Estimates for ideal, clean interfaces

When Fm-3m Ir(110)/P-3m1 Ta2C(10-10) is calculated with surrogate r²SCAN+rVV10, the interfacial work of separation is 7.05 J m-2.
We ran surrogate r²SCAN+rVV10 on Fd-3m Ti2C(111)/R-3m GaGeTe(0001) (remark: this method failed a lab check: work of separation) and found that its interfacial work of separation is 2.09 J m-2.
When P4/mmm Ba2Nb5O9(001) on Fm-3m LaSb(100) is calculated with surrogate r²SCAN+rVV10, the interfacial work of separation is 0.81 J m-2.
When P6_3/mmc MoTe2(0001)/R-3 ZnPdF6(0001) is calculated with surrogate r²SCAN+rVV10, the interfacial work of separation is 0.53 J m-2.
When I4_1/a BaWO4(101)/I4_1/a SrMoO4(001) is calculated with surrogate r²SCAN+rVV10, the interfacial work of separation is 0.54 J m-2.
We ran surrogate r²SCAN+rVV10 on Cmce Ga(001)/Pnma TiB(101) and found that its interfacial work of separation is 3.43 J m-2.
We ran surrogate r²SCAN+rVV10 on Pm-3m NbO(100)/Pm-3m BaZrO3(100) (remark: this method failed a lab check: work of separation) and found that its interfacial work of separation is 3.46 J m-2.
We ran surrogate r²SCAN+rVV10 on Sb(0001) on Ga2O3(11−20) (corundum structure) (remark: this method failed a lab check: a work of adhesion's change between two substrates) and found that its interfacial work of separation is 0.45 J m-2.
When Fm-3m PaAs(100) on Pm-3m LaCd(110) is calculated with surrogate r²SCAN+rVV10, the interfacial work of separation is 1.6 J m-2.
When Pm-3n V3Sn(111) on Pm-3n V3Ge(111) is calculated with surrogate r²SCAN+rVV10, the interfacial work of separation is 5.54 J m-2.
When Cmcm ZrSi2(010) on P63/mmc Cr2AlC(0001) is calculated with surrogate r²SCAN+rVV10, the interfacial work of separation is 5.12 J m-2.
We ran surrogate r²SCAN+rVV10 on rock salt-type ZrC(110) covered by Tl(0001) (remark: this method has passed no lab check, and failed one on pairs that react) and found that its interfacial work of separation is 1.83 J m-2.
We ran surrogate r²SCAN+rVV10 on P6_3/mmc Cr2AlC(0001)/Fm-3m Au(100) and found that its interfacial work of separation is 3.76 J m-2.
When Cmcm TiSi2(021)/Fm-3m Ir(100) is calculated with surrogate r²SCAN+rVV10, the interfacial work of separation is 4.99 J m-2.
When Pm-3m MgPd(110)/P2_12_12_1 Ag2SiO3(011) is calculated with surrogate r²SCAN+rVV10 (remark: this method failed a lab check: work of separation), the interfacial work of separation is 2.19 J m-2.
When Fm-3m Mg2Sn(110)/P2_1/c LaVO4(001) is calculated with surrogate r²SCAN+rVV10, the interfacial work of separation is 0.98 J m-2.